# Learned estimates of DFT results

ML-r²SCAN shifted to the HSE06 gap predicts that LaCdIO6 in P312, no. 149 has a theoretical maximum power conversion efficiency of a 0.5 μm thick solar cell from direct absorption of 0.0 %.